Estimated by a model fitted to DFT

## HfO2 (Pca21), As on O's site next to interstitial Fe
ML-estimated HSE06 results
pairing energy for As_O^{3+} + Fe_i^{3+} ⇌ (As_O-Fe_i)^{6+} (energy released on pairing): -0.73 eV